Predictions of a model fitted to DFT for materials that may not exist (not calculations)

MgGa2As2 in P2/m | ML-r2SCAN | estimated band gap: 0.38 eV
GaInZrSb3 in Pm | ML-r2SCAN | estimated band gap: 0.00 eV
WCa$_3$N$_4$ in Pbca, #61 | ML-r2SCAN | estimated band gap: 3.11 eV
MoAlScO$_6$ in P6$_3$mc, #186 | ML-r2SCAN | estimated band gap: 2.35 eV
MnCeTe$_3$ in Cmcm, #63 | ML-r2SCAN | estimated band gap: 0.00 eV
Zr$_6$Si$_2$SbSe$_3$ in C2/m, #12 | ML-r2SCAN | estimated band gap: 0.00 eV
Sr$_3$MgSi$_2$O$_8$ (tristrontium magnesium disilicate) in P$\bar{3}$m1, #164 | ML-r2SCAN | estimated band gap: 5.78 eV
AlZn$_4$Pd$_3$La$_2$ in P$\bar{4}$m2, #115 | ML-r2SCAN | estimated band gap: 0.00 eV